ML-r2SCAN+rVV10 gives Bi (0001) bonded to TiN (110) (remark: this method failed a lab check) an interfacial cleavage energy of 1.18 J m⁻².